{"formula": "YNb2Rh9", "sg": "P4/mmm", "xc": "ML-r2SCAN meta-GGA", "Debye sound velocity vD [km/s]": 3.8}